Surrogate-model predictions

Formula	Method	Remark	Work of separation per unit area [J m⁻²]
Ge2ON2 (110) deposited on HfO2 (011) (Pbca)	ML-r2SCAN+rVV10	-	2.36
NbAs (103) deposited on SrWO4 (112)	ML-r2SCAN+rVV10	this method failed a lab check: work of separation	0.98
SrMg (100) deposited on LaZn5 (10-10)	ML-r2SCAN+rVV10	-	2.13
Cu3Al (021) deposited on Li (111)	ML-r2SCAN+rVV10	-	2.09
Ni3S2 (10-11) deposited on ZrTe2 (0001)	ML-r2SCAN+rVV10	-	0.53
Mo3Ga (110) deposited on Nb2C (100)	ML-r2SCAN+rVV10	-	5.05
P-6m2 MoC(11-20) on Pnma Ni2Si(001)	ML-r2SCAN+rVV10	-	4.83
Ba2CaWO6 (110) deposited on KNbO3 (100)	ML-r2SCAN+rVV10	-	0.94
YB12 (110) deposited on Cu3Ge (100)	ML-r2SCAN+rVV10	-	2.68
Ca (110) deposited on HfIr3 (111)	ML-r2SCAN+rVV10	-	2.6
P63/mmc TaS2(0001) on Pm-3m LuMg(110)	ML-r2SCAN+rVV10	-	2.75
P63/mmc Os(0001) on Fm-3m PbTe(111)	ML-r2SCAN+rVV10	this method failed a lab check: work of separation	1.1
MgPd (111) deposited on NiTe2 (0001)	ML-r2SCAN+rVV10	-	1.72
Mo5Ge3 (110) deposited on TmAu (110)	ML-r2SCAN+rVV10	-	2.92
P63mc MoN(10-10) on P-43m Cu3NbSe4(100)	ML-r2SCAN+rVV10	this method failed a lab check: work of separation	1.05
monoclinic Al2O3 (100) deposited on Bi12GeO20 (110)	ML-r2SCAN+rVV10	-	0.53